ML estimates for possibly hypothetical materials.

Q: What does ML-r²SCAN give for the Ca-La-Sn-Pt compound Ca3La3Sn4Pt8 [#25]?
A: The wavelength at the reflectance minimum is 467 nm.

Q: What does ML-r2SCAN with HSE06 band edges give for PdSi in contact with AlGaN2(0001) (remark: this method failed a lab check)?
A: The Schottky barrier Φp is 2.4 eV.

Q: What does ML-HSE06 give for the (0 1 0) face of AgBTe2 [#15] (from the bulk band edges)?
A: The CBM depth below vacuum is 3.8 eV.

Task: estimate the ML-r²SCAN result for the potassium nickel hydride K3NiH5 [#63].
Answer: F_vib including zero-point energy at 100 K 100 meV atom⁻¹

Task: estimate the ML-HSE06+D3 result for PdSiBi2 [I-42d].
Answer: estimated electronic band gap Eg with SOC included 0.0 eV

Task: estimate the ML-r²SCAN result for La8Hf4FeSn7P [P1].
Answer: cell volume per atom 28 A^3/atom

Q: What does ML-r2SCAN+rVV10 give for Mg2TeO [#160]?
A: The F_vib including zero-point energy at 600 K is -106 meV atom⁻¹.

Task: estimate the ML-r2SCAN with HSE06 band edges result for Pt5Ga3 in contact with CdS(0001) (remark: this method failed a lab check).
Answer: Schottky barrier Φp 1.8 eV

Task: estimate the ML-r²SCAN result for the Ta-Pd-Ag compound TaPd5Ag2 [#139].
Answer: interband part of Im ε(ω) at a photon energy of 3 eV 18

Q: What does ML-r2SCAN+rVV10 give for I4/mmm Ba2ZnN2(101) with a P6_3/mmc Ti3Al(10-10) overlayer?
A: The shortest distance across the interface is 1.9 Å.

Task: estimate the ML-r²SCAN result for a neutral Ru monovacancy in Nb3Al4Te6Ru4 [#38] (in the ruthenium-rich limit).
Answer: unrelaxed defect formation energy 2.0 eV

Task: estimate the ML-r²SCAN result for the rubidium tin platinum selenide Rb2SnPtSe4 [#36].
Answer: intensity of the strongest IR band 170 km/mol